Rough figures, taken from calculations and perturbed at random.

For a Ta atom occupying a Zr lattice site paired with a N atom occupying an O lattice site in monoclinic zirconia, the approximate HSE transition level below conduction band (+3/0) is 3.2 eV.
The entry for C on B's site next to S on N's site in BN (F-43m) (remark: C_B–S_N(0) can rearrange into a lower defect; C_B–S_N(-2) can rearrange into a lower defect; C_B–S_N(-2) has rearranged away from the named sites; C_B–S_N can rearrange into a lower defect) records the approximate HSE transition level below conduction band (0/-2) as about 0.42 eV.
[approximate HSE] The transition level below conduction band (+1/0) for a Zn atom occupying a Ga lattice site paired with a Zn atom occupying a Ga lattice site in monoclinic gallium oxide (remark: the host may rearrange around Zn_Ga–Zn_Ga(+1)) is about 2.80 eV.
The transition level below conduction band (-1/-2) for a W atom occupying a Hf lattice site paired with a Si atom occupying a Hf lattice site in monoclinic hafnium oxide, according to approximate HSE, is about 0.95 eV.
We consider a Sc atom occupying a Ga lattice site paired with a Mn atom occupying a Ga lattice site in wurtzite gallium nitride, for which the approximate HSE transition level below conduction band (0/-1) is about 2.03 eV.
The predicted transition level below conduction band (0/-2) for a Ge atom occupying a Zr lattice site paired with a Ge atom occupying a Zr lattice site in m-zirconia, using approximate HSE, is 1.3 eV.
Property: transition level below conduction band (+2/+1); system: a Nb atom occupying a Zr lattice site paired with a F atom occupying an O lattice site in monoclinic zirconia (P2_1/c); approximate HSE value: about 1.2 eV.
Note that the approximate HSE transition level below conduction band (0/-1) for Ge on Si's site next to interstitial F in alpha-quartz SiO2 (P3221) (remark: Ge_Si–F_i can rearrange into a lower defect) is 6.01 eV.
With approximate HSE, the transition level below conduction band (+1/0) for a substitutional Sn atom paired with a substitutional N atom in diamond (carbon) is about 2.0 eV.
For a monovacancy paired with a substitutional As atom in cubic diamond (carbon), approximate HSE gives the transition level below conduction band (+1/0) as about 4.73 eV.
The approximate HSE number for the transition level below conduction band (+2/+1) of a Li interstitial paired with a Mn atom occupying a Ga lattice site in alpha-gallium nitride is about 3.55 eV.
Within the approximate HSE approximation, the transition level below conduction band (0/-2) for a H interstitial paired with a N atom occupying a Te lattice site in zinc blende ZnTe (remark: the host may rearrange around N_Te–H_i(-2)) takes the value 0.28 eV.
The value we adopt for the approximate HSE transition level below conduction band (+1/0) of a Ga-site vacancy paired with a N atom occupying an O lattice site in monoclinic IGZO (P2/m, ordered mixed crystal) (remark: the host may rearrange around N_O–v_Ga(+1); the host may rearrange around N_O–v_Ga(0)) is 0.58 eV.
The transition level below conduction band (+2/+1) for a substitutional Se atom paired with a substitutional Se atom in diamond cubic silicon (Fd-3m), according to approximate HSE, is 0.8 eV.
